compound; symmetry; functional; speed of sound (transverse waves) [km/s]
RhAlGe; P4/nmm; ML-r²SCAN; 2.62
B7 Li5 Na2 O14; Ama2, No. 40; ML-r²SCAN; 3.96
Bi1 Ge1 Mn5; P4/mmm, No. 123; ML-r²SCAN; 2.18
BaFeSe3; Pm-3m; ML-r²SCAN+U; 2.11